At the ML-r2SCAN+rVV10 with HSE06 band edges level, single-layer bismuth oxychloride supported on cobalt disilicide (111) (remark: this method failed a lab check) shows a ΦBn of 0.24 eV.
At the ML-r2SCAN+rVV10 with HSE06 band edges level, single-layer bismuth oxybromide supported on titanium (0001) (remark: this method failed a lab check) shows a ΦBn of -0.28 eV.
According to ML-r2SCAN+rVV10 with HSE06 band edges, single-layer palladium disulfide supported on Td-MoTe2 (remark: this method failed a lab check) has a ΦBn of 0.85 eV.
According to ML-r2SCAN+rVV10 with HSE06 band edges, single-layer bismuth oxychloride supported on palladium (111) (remark: this method failed a lab check) has a ΦBn of 0.07 eV.
At the ML-r2SCAN+rVV10 with HSE06 band edges level, monolayer GeSe on ZrSiSe (remark: this method failed a lab check) shows a ΦBn of 1.54 eV.
According to ML-r2SCAN+rVV10 with HSE06 band edges, single-layer h-BN supported on vanadium disulfide (remark: this method failed a lab check) has a ΦBn of 3.99 eV.
At the ML-r2SCAN+rVV10 with HSE06 band edges level, single-layer gallium(II) sulfide supported on tin (101) (remark: this method failed a lab check) shows a ΦBn of 0.62 eV.
According to ML-r2SCAN+rVV10 with HSE06 band edges, monolayer PtTe2 on Mg(10-10) (remark: this method failed a lab check) has a ΦBn of 0.81 eV.
At the ML-r2SCAN+rVV10 with HSE06 band edges level, single-layer molybdenum disulfide supported on titanium disulfide (remark: this method failed a lab check) shows a ΦBn of 1.61 eV.
At the ML-r2SCAN+rVV10 with HSE06 band edges level, single-layer germanium selenide supported on palladium (100) (remark: this method failed a lab check) shows a ΦBn of 0.84 eV.
According to ML-r2SCAN+rVV10 with HSE06 band edges, monolayer PtTe2 on PdBi2 (remark: this method failed a lab check) has a ΦBn of 0.54 eV.
At the ML-r2SCAN+rVV10 with HSE06 band edges level, single-layer germanium monosulfide supported on ruthenium (10-10) (remark: this method failed a lab check) shows a ΦBn of 0.69 eV.
According to ML-r2SCAN+rVV10 with HSE06 band edges, single-layer indium monoselenide supported on palladium (111) (remark: this method failed a lab check) has a ΦBn of 0.65 eV.
According to ML-r2SCAN+rVV10 with HSE06 band edges, single-layer α-In2Se3 (tetrahedral indium down) supported on tin (100) (remark: this method failed a lab check) has a ΦBn of 0.28 eV.
At the ML-r2SCAN+rVV10 with HSE06 band edges level, monolayer ZrNCl on Rh(111) (remark: this method failed a lab check) shows a ΦBn of 0.25 eV.